Properties predicted by machine learning for possibly hypothetical materials.

According to ML-r²SCAN, Pa2TcGa (space group P4/mmm) has a predicted energy gap including spin-orbit interaction of 0.00 eV.

At the ML-r²SCAN level, SnTcO4 (space group Cmcm) shows a predicted dE_g/d ln V of -1.20 eV.